Surrogate-model predictions for known or invented materials (not simulated directly)

We ran ML-r2SCAN meta-GGA on the (011) B₅TaGe₁₂ surface (P-1, triclinic) and found that its surface energy is 1.2 J/m².
When the (010) ScIO₅ surface (Cc, monoclinic) is calculated with ML-r2SCAN meta-GGA, the surface energy is 0.8 J/m².
When the (210) SiTaCu surface (P4/mbm, tetragonal) is calculated with ML-r2SCAN meta-GGA, the surface energy is 2.0 J/m².
We ran ML-r2SCAN+rVV10 on the (021) SnLa₆As₄ surface (Cmcm, orthorhombic) and found that its surface energy is 1.0 J/m².